Estimated by a model fitted to DFT

According to ML-estimated HSE06, Al at the Ti position complexed with Si at the Ti position in rutile titanium dioxide has a binding energy of the complex for (Al(Ti)–Si(Ti))⁻ from Al(Ti)⁻ + Si(Ti)⁰ (> 0 is attractive) of 0.06 eV.
According to estimated r2SCAN, Re migration by the vacancy mechanism in GaAs in F-43m (zinc-blende, on Ga's site, paired with a vacancy of Ga, charge +1) has a migration barrier of 2.31 eV.